trigonal FeCa8Mo3 [P3m1] was studied in ML-r2SCAN, where its plasma frequency ωp equals 1.81 eV. Within ML-r²SCAN+rVV10 with HSE06 band edges, the L-Mg2NF(001)/rhombohedral Ba2NF(0001) heterojunction is found to have a band offset VBM(Mg2NF) − VBM(Ba2NF) of -1.25 eV. rhombohedral Fe3W7C6 [R-3m] was studied in ML-r2SCAN, where its bulk modulus K equals 308 GPa. a-Si0.47Ta0.33Al0.2O1.142N0.615 was studied in ML-HSE06 (remark: a learned potential made the glass), where its predicted gap with tail states equals 3.45 eV.